# Learned estimates of DFT results for real and hypothetical materials (not first-principles results)

ML-r2SCAN+rVV10 run on bilayer NbSe4Cl (remark: this method failed a lab check) finished: energy per unit area required to separate the layers = 0.279 J/m²
ML-r2SCAN+rVV10 run on BL Ca2As2S5 (remark: this method failed a lab check) finished: energy per unit area required to separate the layers = 0.286 J/m²
ML-r2SCAN+rVV10 run on BL Mg3Si2O5(OCs)4 (remark: this method failed a lab check) finished: energy per unit area required to separate the layers = 0.323 J/m²
ML-r2SCAN+rVV10 run on BL Ta2Te3 (remark: this method failed a lab check) finished: energy per unit area required to separate the layers = 0.352 J/m²
ML-r2SCAN+rVV10 run on BL CuSe2Cl (remark: this method failed a lab check) finished: energy per unit area required to separate the layers = 0.284 J/m²
ML-r2SCAN+rVV10 run on bilayer YCl3 (remark: this method failed a lab check) finished: energy per unit area required to separate the layers = 0.149 J/m²
ML-r2SCAN+rVV10 run on BL Lu2CCl2 (remark: this method failed a lab check) finished: energy per unit area required to separate the layers = 0.236 J/m²
ML-r2SCAN+rVV10 run on BL WSSe (remark: this method failed a lab check) finished: energy per unit area required to separate the layers = 0.353 J/m²
ML-r2SCAN+rVV10 run on BL AlSiTe3 (remark: this method failed a lab check) finished: energy per unit area required to separate the layers = 0.246 J/m²
ML-r2SCAN+rVV10 run on BL NbPtSe5 (remark: this method failed a lab check) finished: energy per unit area required to separate the layers = 0.360 J/m²
ML-r2SCAN+rVV10 run on BL Nb2TlS3 (remark: this method failed a lab check) finished: energy per unit area required to separate the layers = 0.429 J/m²
ML-r2SCAN+rVV10 run on bilayer CrTaI3 (remark: this method failed a lab check) finished: energy per unit area required to separate the layers = 0.246 J/m²
ML-r2SCAN+rVV10 run on BL TaRuSe4 (remark: this method failed a lab check) finished: energy per unit area required to separate the layers = 0.360 J/m²
ML-r2SCAN+rVV10 run on BL SbTe4Br (remark: this method failed a lab check) finished: energy per unit area required to separate the layers = 0.298 J/m²
ML-r2SCAN+rVV10 run on BL MnSe (remark: this method failed a lab check) finished: energy per unit area required to separate the layers = 0.350 J/m²
ML-r2SCAN+rVV10 run on BL TaScS4 (remark: this method failed a lab check) finished: energy per unit area required to separate the layers = 0.282 J/m²